# ML estimates

compound; symmetry; system; method; remark; result
ZnGaAg8Ge; C2/m; -; ML-r2SCAN; -; heat of formation 0.05 eV per atom
BeW6O12; P1; neutral O monovacancy (V_O), at the O-rich extreme; ML-r2SCAN; -; formation enthalpy 5.12 eV
amorphous Fe31Al30Co24B15; -; -; ML-r2SCAN; a learned potential made the glass; E_form -0.10 eV per atom
ErAgCs2Cl6; Fm-3m, cubic; erbium on the silver site; ML-HSE06; "further charges may be stable; 4f levels left out"; acceptor ionization energy (0/−) 4.92 eV
a-SiO2/a-HfO2 (oxide layer: 50% Ca + 50% La); -; -; ML-r2SCAN; "a learned potential made the glass; this method failed a lab check; the HfO2 is largely crystalline"; shift in threshold voltage -0.789 V
TiB on 3C-SiC(110); -; -; ML-r²SCAN with HSE06 band edges; this method failed a lab check; electron Schottky barrier 0.40 eV
non-crystalline TeO2-Nb2O5-SiO2 (21.2 mol% Nb2O5 and 6.1 mol% SiO2, balance TeO2); -; -; ML-r²SCAN+rVV10; a learned potential made the glass; Young's modulus (Y) 55 GPa
MgCdZn2Se4; I-42m; Se vacancy; ML-HSE06; further charges may be stable; acceptor ionization energy (0/−) 2.57 eV
(112)-oriented Sc8FeBi2 surface; Immm; -; ML-r2SCAN; -; surface energy γ 1.05 J/m^2
Y2Pt4P3; I-4m2; (114) surface; ML-RPBE; -; E_ad of H using RPBE -0.29 eV
Mg (0001)/ZrSiO4 (100) stack; -; -; ML-r²SCAN+rVV10 with HSE06 band edges; -; electron Schottky barrier 1.24 eV
amorphous Al0.7Si0.3O1.65 on SiGe3; -; -; ML-r²SCAN with hybrid band edges; "a learned potential made the glass; this method failed a lab check"; conduction band offset (Al0.7Si0.3O1.65 relative to SiGe3) 2.90 eV
non-crystalline Si0.6Zr0.32B0.08OxNy (N/(N+O) = 0.83); -; -; ML-r²SCAN+rVV10; a learned potential made the glass; Young's modulus (Y) 178 GPa
MgN2S2; C2/m; -; ML-HSE06; -; electronic dielectric constant 3.66
La8Dy2FeCo6Rh2; Immm; -; ML-r2SCAN; -; heat of formation -0.14 eV per atom
Si0.6875Ge0.3125/Si0.34375Ge0.65625 on Si(110); -; -; ML-HSE06 with spin–orbit coupling; this method failed a lab check; valence band step from Si0.34375Ge0.65625 to Si0.6875Ge0.3125 -0.37 eV